Properties predicted by machine learning for possibly hypothetical materials (not first-principles results)

* cubic YN(100)/rhombohedral Sb$_{2}$TeSe$_{2}$(0001) interface: ML-r2SCAN+rVV10 with HSE06 band edges valence offset (film less substrate) 0.5 eV
* orthorhombic Ba$_{2}$ZnSb$_{2}$(110)/orthorhombic RbO(011) interface: ML-r2SCAN+rVV10 with HSE06 band edges valence offset (film less substrate) 2.0 eV
* I4mm Pb2ZrTiO6(100) [perovskite (110)] on P63/mmc MoTe2(0001), fit 2: ML-r2SCAN+rVV10 with HSE06 band edges valence offset (film less substrate) -1.2 eV
* orthorhombic perovskite NdScO$_{3}$(100)/GaSe(0001) (P6$_{3}$/mmc) interface: ML-r2SCAN+rVV10 with HSE06 band edges (remark: 4f levels left out) valence offset (film less substrate) -1.4 eV
* orthorhombic Bi$_{2}$MoO$_{6}$(100)/orthorhombic Ag$_{2}$GeS$_{3}$(010) interface: ML-r2SCAN+rVV10 with HSE06 band edges valence offset (film less substrate) -2.1 eV
* monoclinic BaBiO$_{3}$(111)/rutile-type CoF$_{2}$(100) interface, coincidence cell 3: ML-r2SCAN+rVV10 with HSE06 band edges valence offset (film less substrate) 1.6 eV
* hexagonal GaN(11$\bar{2}$0)/tetragonal RuIn$_{3}$(101) interface: ML-r2SCAN+rVV10 with HSE06 band edges valence offset (film less substrate) -1.7 eV
* Aea2 Si2CN4(100) on P63/m AcBr3(11-20): ML-r2SCAN+rVV10 with HSE06 band edges valence offset (film less substrate) 0.3 eV